Estimates, from a fitted model

Columns: ML-estimated volume per atom [Å^3]; ML-estimated thermal conductivity [W/(m K)]; ML-estimated linear thermal expansivity [10⁻⁶/K]; ML-estimated melting temperature [K]; ML-estimated Debye temperature [kelvin]
HoV<sub>3</sub>Sn<sub>2</sub> 18.61 4.19 10.4 1700 320
Tm<sub>4</sub>Mg<sub>3</sub>H<sub>2</sub>Se<sub>2</sub>O<sub>16</sub> 11.49 2.15 10.2 1500 450
Cs<sub>9</sub>Co<sub>6</sub>C<sub>8</sub>O<sub>24</sub>F<sub>5</sub> 16.51 1.50 19.1 1000 270
Sr3MgTa2O9 12.82 2.98 8.7 2300 450
TiAsSi 15.74 23.9 10.2 1700 540
Be<sub>3</sub>Ca<sub>4</sub>ClO<sub>12</sub>P<sub>3</sub> 12.77 2.70 12.4 1800 550
Ba<sub>2</sub>BBrO<sub>3</sub> 20.4 1.98 15.6 1500 230
AsH<sub>5</sub>C<sub>2</sub>N<sub>2</sub>F<sub>6</sub> 10.67 1.27 29.3 310 240